| Formula | Symmetry | Functional | Remark | Result |
|---|---|---|---|---|
| triclinic Nb(AsF₆)F₄ | P-1 | ML-HSE06 hybrid DFT | - | estimated band gap Eg 7.14 eV |
| monoclinic CsTlBi₂As₆Pd₂O₂₄ | P2/m | ML-r2SCAN meta-GGA | - | hole effective mass 5.1 m_0 |
| cubic CsGaCl₃(111) | Fm-3m | ML-r2SCAN meta-GGA | - | E_surf 0.05 J m⁻² |
| melt-quenched amorphous Fe–Mo–B (70 at.% Fe, 14 at.% Mo and 16 at.% B) | - | ML-r2SCAN meta-GGA | a learned potential made the glass; the modulus is about 15% above a fully relaxed glass's | E 167 GPa |